Estimates for ideal, clean interfaces

{"formula": "In(101) [I4/mmm]/Pd₃Sn(111) [Pm3̄m] junction", "xc": "estimated r²SCAN+rVV10", "interface separation energy [J m⁻²]": 2.15}
{"formula": "InPS₄(100) [I4̄]/GdGaO₃(110) [Pnma] junction", "xc": "estimated r²SCAN+rVV10", "interface separation energy [J m⁻²]": 0.62}
{"formula": "Pt(001) on Zr-ended SrZrO3(010) (orthorhombic perovskite structure)", "xc": "estimated r²SCAN+rVV10", "remark": "this method failed a lab check: a work of adhesion's change between two substrates", "work of interfacial separation per unit area [J m⁻²]": 1.59}
{"formula": "NbSe₂(0001) [P6₃/mmc]/PtS(100) [P4₂/mmc] junction", "xc": "estimated r²SCAN+rVV10", "remark": "this method failed a lab check: work of separation", "interface separation energy [J m⁻²]": 1.11}
{"formula": "Mg(101̄1) [P6₃/mmc]/Ni(110) [Fm3̄m] junction", "xc": "estimated r²SCAN+rVV10", "interface separation energy [J m⁻²]": 3.18}
{"formula": "Zn(0001) [P6₃/mmc]/Cu₂CdSiTe₄(103) [I4̄2m] junction", "xc": "estimated r²SCAN+rVV10", "remark": "this method failed a lab check: work of separation", "interface separation energy [J m⁻²]": 0.65}
{"formula": "Pm-3m LiTl(100) on Pm-3m KMgH3(100)", "xc": "estimated r²SCAN+rVV10", "remark": "this method failed a lab check: work of separation", "interface separation energy [J m⁻²]": 0.4}
{"formula": "TaAs₂(201̄) [C2/m]/Ti₅Si₄(001) [P4₁2₁2] junction", "xc": "estimated r²SCAN+rVV10", "interface separation energy [J m⁻²]": 2.66}
{"formula": "Im-3m W(111) on I4/mmm TaNi2(110)", "xc": "estimated r²SCAN+rVV10", "interface separation energy [J m⁻²]": 5.4}
{"formula": "BaAg₂(112) [Imma]/MoSi₂(101) [I4/mmm] junction", "xc": "estimated r²SCAN+rVV10", "interface separation energy [J m⁻²]": 2.16}
{"formula": "RbO(001) [Immm]/Sr₂GeSe₄(010) [Ama2] junction", "xc": "estimated r²SCAN+rVV10", "interface separation energy [J m⁻²]": 0.84}
{"formula": "Zr₅Te₄(100) [I4/m]/Al(110) [Fm3̄m] junction", "xc": "estimated r²SCAN+rVV10", "interface separation energy [J m⁻²]": 0.7}
{"formula": "CaNb₂O₄(011) [Pbcm]/ScAlN₂(110) [Pmc2₁] [wurtzite (10-10)] junction", "xc": "estimated r²SCAN+rVV10", "interface separation energy [J m⁻²]": 2.35}
{"formula": "GaP(111)A [F4̄3m]/SbI₃(0001) [R3̄] junction", "xc": "estimated r²SCAN+rVV10", "interface separation energy [J m⁻²]": 0.51}
{"formula": "CaO(100) [Fm3̄m]/SrZnF₄(101) [I4₁/a] junction", "xc": "estimated r²SCAN+rVV10", "interface separation energy [J m⁻²]": 1.01}
{"formula": "NbGa₃(112) [I4/mmm]/Sr₂Sn(100) [Pnma] junction", "xc": "estimated r²SCAN+rVV10", "remark": "this method failed a lab check: work of separation", "interface separation energy [J m⁻²]": 1.33}